Q: What does ML-r²SCAN+rVV10 with HSE06 band edges give for Fm-3m LiCl(100) on P42/mcm AgTaF6(102)?
A: The barrier height for holes going from LiCl to AgTaF6 is 0.08 eV.

Q: What does ML-r²SCAN+rVV10 give for AuGaTeSe [Cc]?
A: The hole eff. mass is 0.46 m_e.

Q: What does ML-HSE06 hybrid DFT give for K2ScAlGa2Te6 [P-1]?
A: The optical dielectric constant is 6.56.

Q: What does ML-HSE06 hybrid DFT give for Ge2TeS6 [C2/c]?
A: The optical dielectric constant is 6.31.

Task: estimate the ML-r2SCAN meta-GGA result for Sr3Fe in contact with a-HfSiO4 (remark: a learned potential made the glass).
Answer: work of separation with slabs frozen at the interface geometry 2.55 J/m²

Task: estimate the ML-r²SCAN+rVV10 with HSE06 band edges result for an In(101) coating on rutile-type SnO2(110).
Answer: Schottky barrier height for electrons -0.49 eV

Task: estimate the ML-r²SCAN+D3 result for a-Ga0.19P0.18Se0.63 (remark: a learned potential made the glass).
Answer: formation energy -0.31 eV per atom

Q: What does ML-r²SCAN+rVV10 with HSE06 band edges give for a La2O2Te(103) [I4/mmm]/Bi4Te3(10-11) [R-3m] junction?
A: The barrier height for holes going from La2O2Te to Bi4Te3 is -0.58 eV.

Task: estimate the ML-r²SCAN+rVV10 result for Ca3CdTe4 [P4/mmm] (remark: without LO-TO splitting).
Answer: highest phonon wavenumber at q = 0 (without LO–TO splitting) 196 1/cm

Q: What does ML-r²SCAN with HSE06's shift give for a-La0.79Al0.21O1.5 (remark: a learned potential made the glass; this method failed a lab check)?
A: The estimated optical gap E_opt from Tauc extrapolation is 5.14 eV.

Q: What does ML-r²SCAN+rVV10 with HSE06 band edges give for an Os(0001) coating on Hf-ended orthorhombic perovskite-type SrHfO3(010)?
A: The Schottky barrier height for electrons is 2.73 eV.

Task: estimate the ML-r2SCAN meta-GGA result for Sr2Ni3NAs4 [P-4m2].
Answer: enthalpy of formation -0.65 eV per atom